Machine-learning estimates, not calculations

Calculations on hexagonal MgTe(10-10) covered by orthorhombic BaAg2(011) with ML-r2SCAN+rVV10 (remark: this method failed a lab check: work of separation) yield a W_sep of 0.67 J m-2.

Calculations on chalcopyrite AgGaTe2(110) covered by hexagonal SrPd5(0001) with ML-r2SCAN+rVV10 (remark: this method failed a lab check: work of separation) yield a W_sep of 1.98 J m-2.

Calculations on trigonal Ti3O(10-10) covered by rhombohedral Ni3C(01-12) with ML-r2SCAN+rVV10 yield a W_sep of 5 J m-2.

With ML-r2SCAN+rVV10, we obtain for the MoN(10−10)–Ce(001) interface (remark: this method has passed no lab check, and failed one on pairs that react) a W_sep of 3.17 J m-2.

With ML-r2SCAN+rVV10, we obtain for the LaOCl(001)–NiAl(110) interface (remark: this method failed a lab check: a work of adhesion's change between two substrates) a W_sep of 0.31 J m-2.

With ML-r2SCAN+rVV10, we obtain for tetragonal Ni3P(110) covered by cubic MgPd(111) a W_sep of 2.65 J m-2.

Calculations on tetragonal PrOCl(001) covered by tetragonal TaO2(110) with ML-r2SCAN+rVV10 (remark: this method failed a lab check: work of separation) yield a W_sep of 0.55 J m-2.

Calculations on orthorhombic FeAl3Si2(110) covered by hexagonal TaSi2(0001) with ML-r2SCAN+rVV10 yield a W_sep of 2.96 J m-2.

With ML-r2SCAN+rVV10, we obtain for orthorhombic ScGe(010) covered by cubic LaPb3(110) a W_sep of 1.28 J m-2.

Calculations on monoclinic Ni3Sn4(20-1) covered by hexagonal Sc5Ge3(0001) with ML-r2SCAN+rVV10 yield a W_sep of 2.57 J m-2.

With ML-r2SCAN+rVV10, we obtain for orthorhombic Cu2CdGeS4(010) covered by body-centered cubic W(100) (remark: this method failed a lab check: work of separation) a W_sep of 3.01 J m-2.

Calculations on P63/mmc Cd(10-10) on Fm-3m YSe(100) with ML-r2SCAN+rVV10 yield a W_sep of 1.03 J m-2.

With ML-r2SCAN+rVV10, we obtain for cubic KMgF3(110) covered by cubic YMg(100) (remark: this method failed a lab check: work of separation) a W_sep of 1.04 J m-2.

Calculations on tetragonal MnIr(101) covered by monoclinic Pt3Si(110) with ML-r2SCAN+rVV10 yield a W_sep of 4.18 J m-2.

Calculations on tetragonal Ba4Sb2O(001) covered by orthorhombic Pd7Se4(100) with ML-r2SCAN+rVV10 (remark: this method failed a lab check: work of separation) yield a W_sep of 1.59 J m-2.

With ML-r2SCAN+rVV10, we obtain for anosovite-type Ta3N5(001) covered by rhombohedral InF3(01-12) a W_sep of 1.2 J m-2.